Predictions of a model fitted to DFT (not calculations).

Within ML-r2SCAN + spin-orbit coupling, C16H10O4 [C2] is found to have a band gap Eg including spin-orbit coupling (r2SCAN) of 2.48 eV.
Rb3AtBrCl [P2_1/m] was studied in ML-r2SCAN + spin-orbit coupling, where its band gap Eg including spin-orbit coupling (r2SCAN) equals 3.07 eV.
Within ML-r2SCAN + spin-orbit coupling, RbMgIF2 [Cmcm] is found to have a band gap Eg including spin-orbit coupling (r2SCAN) of 4.32 eV.
germanium(II) oxide [P2_1/m] was studied in ML-r2SCAN + spin-orbit coupling, where its band gap Eg including spin-orbit coupling (r2SCAN) equals 1.17 eV.
Within ML-r2SCAN + spin-orbit coupling, LaZnSbN2O9 [Pmc2_1] is found to have a band gap Eg including spin-orbit coupling (r2SCAN) of 3.42 eV.
CuPt2Se4 [P2/m] was studied in ML-r2SCAN + spin-orbit coupling, where its band gap Eg including spin-orbit coupling (r2SCAN) equals 0.13 eV.
Within ML-r2SCAN + spin-orbit coupling, NaAtBr2 [R-3m] is found to have a band gap Eg including spin-orbit coupling (r2SCAN) of 0.89 eV.
C20H16Br2Pr4O8As [P-1] was studied in ML-r2SCAN + spin-orbit coupling (remark: 4f levels left out), where its band gap Eg including spin-orbit coupling (r2SCAN) equals 3.08 eV.
Within ML-r2SCAN + spin-orbit coupling, HfTi3Cd4O12 [P1] is found to have a band gap Eg including spin-orbit coupling (r2SCAN) of 2.86 eV.
Ba2Sr4Se3O3 [P4/nmm] was studied in ML-r2SCAN + spin-orbit coupling, where its band gap Eg including spin-orbit coupling (r2SCAN) equals 2.25 eV.
TlAs2H17PtC4Cl8 [Immm] was studied in ML-r2SCAN + spin-orbit coupling, where its band gap Eg including spin-orbit coupling (r2SCAN) equals 2.32 eV.
Within ML-r2SCAN + spin-orbit coupling, ZrSc3Sb3Mo3O20 [Pna2_1] is found to have a band gap Eg including spin-orbit coupling (r2SCAN) of 2.72 eV.